Surrogate-model predictions

formula, theory, remark, ideal work of separation (W_sep) [J m⁻²]
film of NdPt2 (100) on Pt2Si (112), ML-r2SCAN+rVV10, -, 3.17
Fd-3m HfMo2(111) on R-3m B6P(01-12), ML-r2SCAN+rVV10, this method failed a lab check: work of separation, 4.57
film of PtCoO2 (0001) on TaIr3 (110), ML-r2SCAN+rVV10, -, 5.96
film of Zr2Ni (211) on LaSn3 (110), ML-r2SCAN+rVV10, -, 2.8
Im-3m Li(100) on I-42m NiSi3P4(100), ML-r2SCAN+rVV10, this method failed a lab check: work of separation, 2.28
P4/mmm Ba2Nb5O9(001) on Pm-3m KZnF3(110), ML-r2SCAN+rVV10, this method failed a lab check: work of separation, 1.03
film of PdCoO2 (01-12) on Na (110), ML-r2SCAN+rVV10, -, 1.59
film of Co2FeAl (110) on Nb (100), ML-r2SCAN+rVV10, -, 4.06
film of Al (110) on tetragonal YSi2 (001), ML-r2SCAN+rVV10, -, 1.91
film of ZrTe (10-10) on AgGaTe2 (101), ML-r2SCAN+rVV10, this method failed a lab check: work of separation, 0.31
film of CaAg (010) on VIr3 (111), ML-r2SCAN+rVV10, -, 2.67
film of ZrGe (110) on InP (100), ML-r2SCAN+rVV10, this method failed a lab check: work of separation, 2.03